# Neural-network predictions for materials that may not exist (not simulated directly)

Compound, Symmetry, Method, Static dielectric constant
Nb2CsPS10, No. 7, ML-HSEsol, 7.3
Sr2WMoO8, I-4, ML-r2SCAN, 9.5
Y3Ge6OF19, No. 10, ML-r2SCAN and r2SCAN+rVV10, 9.1
Al6Ti3Sr2BaN12, No. 11, ML-r2SCAN, 16.2
HgBeGe2P4, No. 82, ML-r2SCAN, 13.8
perovskite ScEuO3, -, ML-r2SCAN, 25.4
GaCrPO6, P42nm, ML-r2SCAN+U and HSE06, 20.9
Mg4GeSe6, Cc, ML-HSEsol, 8.8
Ba6Zr5S16, I4/mmm, ML-r2SCAN and r2SCAN+rVV10, 67
BaSnO2, Pmmn, ML-r2SCANh, 14.0
CrMnSO6, No. 102, ML-r2SCAN+U and HSE06, 11.4
NbNi3Se4, No. 215, ML-r2SCAN, 9.3
NaAlCr4Se8, F-43m, ML-r2SCAN and HSE06, 10.7
MoB2O6, No. 11, ML-HSE06, 7.6
CaSr4O5, No. 166, ML-PBE0, 16.6
PaRb3F8, No. 2, ML-r2SCAN, 7.1